Formula; Symmetry; Theory; Remark; Result
Na4Sr2SiP4; P1; ML-r2SCANh; -; estimated energy gap 1.96 eV
Sn(100)/CdGeAs2(110) stack, coincidence cell 2; -; ML-r2SCAN+rVV10; this method failed a lab check; work of separation per unit area 0.75 J m-2
InTaCl3; R3; ML-DFT-r2SCAN; -; bulk resistivity at room temperature 133 μΩ cm
BaSrTiO4; Pnma; ML-DFT-HSE06; -; estimated energy gap 5.46 eV